Surrogate-model predictions

α-alumina (space group R-3c, no. 167), Nb_Al–Fe_Al complex; surrogate HSE06 (remark: shallow levels aren't counted); (0/-) defect level above the top of the valence band 5.58 eV